ML-r2SCAN meta-GGA predicts that Tb₁₂Cu₁₀Te₇S₁₃ in #139 (remark: 4f levels left out) has a predicted energy gap of 0.1 eV.
ML-r²SCAN+rVV10 gives sodium polonide in #225 a predicted energy gap of 1.8 eV.